crystal; method; remark; hole barrier from the first layer into the second [eV]
Hg₀.₁₈₇₅Cd₀.₈₁₂₅Se₀.₈₇₅Te₀.₁₂₅/Al₀.₅In₀.₅As heterostructure, pseudomorphic on GaSb(001); ML-HSE06+SOC; this method failed a lab check; -0.37
Al0.25Ga0.75As/In0.6875Ga0.3125As0.625Sb0.375 on GaSb(001); ML-HSE06+SOC; this method failed a lab check; -0.11
Ga₀.₆₂₅In₀.₃₇₅As/InP heterostructure, pseudomorphic on Ge(110); ML-HSE06+SOC; this method failed a lab check; 0.42
In0.8125Ga0.1875As/Al0.5625Ga0.4375As0.5Sb0.5 on GaSb(001); ML-HSE06+SOC; this method failed a lab check; -0.15